{"compound": "Ta2ThO4", "space_group": "No. 63", "method": "ML-r2SCAN meta-GGA", "ΔH_f [eV/atom]": -2.85}